Neural-network predictions for possibly hypothetical materials (not calculations).

1. NaSbO3/PbZrO3 (substrate: PrScO3(001)): an ML model of a dielectric-dependent hybrid + SOC (remark: this method failed a lab check) ΔE_c (PbZrO3 relative to NaSbO3) 2.0 eV
2. LaGa0.75Sc0.25O3/KNbO3 (substrate: SrTiO3(001)): an ML model of a dielectric-dependent hybrid + SOC (remark: this method failed a lab check) ΔE_c (KNbO3 relative to LaGa0.75Sc0.25O3) -3.6 eV